Estimates, from a fitted model

Columns: ML-estimated formation enthalpy [eV/atom]; ML-estimated coefficient of thermal expansion [10⁻⁶/K]; ML-estimated thermal conductivity [W/(m K)]; ML-estimated volume per atom [Å³/atom]
KYO2 is -3.1 13.6 6.6 15.93
Ca2PdO4 is -2.2 12.1 4.2 12.34
CaBr2O2 is -1.5 27.9 1.5 21.0
FeTa3O9 is -2.8 4.3 3.3 11.60
RbAlBr4 [P2_1/c, No. 14] is -1.7 34.3 0.48 36.0
Ba5CaO6 [C2/m, No. 12] is -2.9 15.6 1.3 19.78
TaSb [Fm-3m, No. 225] is -0.15 7.6 12 20.7
TcGe2 is -0.17 11.1 9 15.14
BeGd2O4 is -3.6 9.0 3.2 12.69
iron monoantimonide is -0.08 15.3 5.6 17.70
BW3 is -0.18 5.7 30 12.93
AlTi2 is -0.31 10.4 13 16.67
Ir2O5 is -0.72 5.3 50 11.08
CrPd3Cl9 is -0.9 19.6 1.9 23.0
Cr2SiNa4O10 is -2.1 22.5 1.9 13.44
In15S22 is -0.74 11.5 2.6 23.3